Machine-learning estimates, not calculations

tetragonal MoB(001) on hexagonal WB2(0001) by ML-predicted r2SCAN+rVV10 → work of separation 6 J/m2
P-6m2 NbN(10-10) on Pnma Sb2S3(100) by ML-predicted r2SCAN+rVV10 (remark: this method failed a lab check: work of separation) → work of separation 0.4 J/m2
Fm-3m CoSi2(110) on Pnma CaTiO3(001) by ML-predicted r2SCAN+rVV10 (remark: this method failed a lab check: work of separation) → work of separation 1.8 J/m2
half-Heusler YNiSb(110) on cubic CdTe(110) by ML-predicted r2SCAN+rVV10 → work of separation 1.6 J/m2